Estimated by a model fitted to DFT

Task: estimate the ML-predicted HSE06 hybrid DFT result for the complex formed by Cr at an interstitial site and Cu at an interstitial site (Cr_{i}–Cu_{i}) in baddeleyite-type HfO2 (remark: shallow levels aren't counted).
Answer: trap depth E_c − E_t (−1/0) 0.79 eV